Estimates, from a fitted model

Columns: ML-estimated band gap [eV]; ML-estimated characteristic Debye temperature [kelvin]; ML-estimated modulus of elasticity [GPa]; ML-estimated room-temperature thermal conductivity [W/(m K)]; ML-estimated isotropic shear modulus [GPa]
As2FeSe4 0.85 190 40.5 2.3 15.7
Zn5S2O8F2 5.20 370 76 2.0 29.5
BiOCl0.85I0.15 2.52 190 64 0.9 25.9
CsGaSn2S6 2.83 210 37.1 0.9 14.4
SrLuAgSe3 2.16 210 69 1.0 27.0
Li2SiI3O8 3.89 300 62 1.3 24.4
Ga1.64In0.36Se3 2.32 230 53 1.1 19.9
Tl6Fe2P6Pd3S20 1.55 190 31.9 0.9 12.2
CuSbPbSe1.43S1.57 (Pmn21) 1.08 190 44.6 0.55 17.7
K2SrP2S6 3.86 220 28.6 1.0 11.3
K2NaBiCl6 3.21 190 23.5 0.59 9.3
SrTb1.94Pr0.06O4 5.06 390 157 1.8 64
V4SnSe8 0.18 250 78 1.6 31.3
Zn0.98Mg0.02O 3.32 430 117 25 44.2
Ba1.6014Sr6.4056Ge2.043Bi7.949S24 1.48 220 54 0.52 21.7
InSb2Se4I0.1Br0.9 1.38 170 33.9 0.61 13.7
Te0.6Se0.4F6 5.75 170 15.2 1.2 6.2
Zn0.82Ba0.18S (P63mc) 3.42 300 77 1.5 29.2
Pr(AlS2)3 2.89 340 74 1.2 29.4
Ag2PtO3 (C2/m) 1.00 210 65 3.6 24.6
SnSe0.23O1.77 2.62 410 165 13 65
Ag0.3Mg0.7AuP3 0.90 300 94 2.5 36.8
Ca2Yb4GdHO9 3.66 400 166 2.6 65
Yb2FeMnO6 1.53 430 184 3.4 70
BaIr4As2Si4 0.65 300 190 5.0 73
Tl2Te0.95Se0.05S3 1.60 140 25.9 0.49 10.2
Cs2Li5NbO6 4.46 360 79 1.0 30.5
Eu3CuGeC7 1.84 280 89 4.3 35.5
Al2Cl5LiO 7.25 280 32.3 1.5 13.0
SmMoHO5 3.52 350 89 1.7 33.9
SrCaGeS4 3.28 290 53 1.4 21.0
EuYO3 3.92 420 178 4.5 68